Estimates for ideal, clean interfaces

the NbP (001) (I4_1md)/In2O3 (100) (Ia-3) interface was studied in ML-r²SCAN+rVV10 (remark: this method failed a lab check: work of separation), where its interface separation energy equals 3.1 J m-2.